Machine-learning estimates for known or invented materials:

When amorphous hafnium scandium zirconium oxide (Hf₀.₄₃Sc₀.₃₅Zr₀.₂₂O₁.₈₂₅) is calculated with ML-r2SCAN with HSE06's shift (remark: a learned potential made the glass; this method failed a lab check), the estimated Tauc gap energy E_T is 5.29 eV.
We ran ML-r2SCAN with HSE06's shift on amorphous Y83Sc11Hf6 oxynitride with 50% N (remark: a learned potential made the glass; this method failed a lab check) and found that its estimated Tauc gap energy E_T is 3.00 eV.